Estimates, from a fitted model

# ML-estimated thermal conductivity λ [W/(m K)]; ML-estimated formation enthalpy [eV/atom]
BaFPbBiS3 is 0.71 -1.5
holmium platinum antimonide (HoPtSb) is 3.00 -1.3
IrGe3P3 is 10.4 -0.44
intermetallic Ag9OsPb2Au3 is 20.1 0.08
Tl3Se3Sb is 0.318 -0.35
holmium zirconium oxide (Ho2Zr2O7) is 1.92 -3.8
silver bismuth telluride (AgBiTe3) is 1.19 -0.16
erbium nickel phosphide (ErNiP) is 13.3 -1.2